Estimates from a network trained on simulations for real and hypothetical materials:

ML-DFT (r2SCAN) gives Y₁₀Ta₆Cu₁₈B₃C₂ (P3̄m1, no. 164) an atomization energy per atom with SOC of 5.19 eV atom⁻¹.

ML-DFT (r2SCAN) predicts that Cu₂Ga₂Sn (I4/mmm, no. 139) has an atomization energy per atom with SOC of 3.23 eV atom⁻¹.

ML-DFT (r2SCAN) predicts that Sc8GeSe2 (C2/m) has an atomization energy per atom with SOC of 4.50 eV atom⁻¹.

ML-DFT (r2SCAN) predicts that MnAg₂Bi₂O₆ (C2/m, no. 12) has an atomization energy per atom with SOC of 3.73 eV atom⁻¹.

ML-DFT (r2SCAN) predicts that Ni₄RhIn₃ (P4mm, no. 99) has an atomization energy per atom with SOC of 3.89 eV atom⁻¹.

ML-DFT (r2SCAN) predicts that Ni₄Sn (Imma, no. 74) has an atomization energy per atom with SOC of 4.31 eV atom⁻¹.

ML-DFT (r2SCAN) gives In₅GaS₇ (P2₁/m, no. 11) an atomization energy per atom with SOC of 3.36 eV atom⁻¹.

ML-DFT (r2SCAN) gives Ti₅MnV₆InFe₅ (P4/mmm, no. 123) an atomization energy per atom with SOC of 4.56 eV atom⁻¹.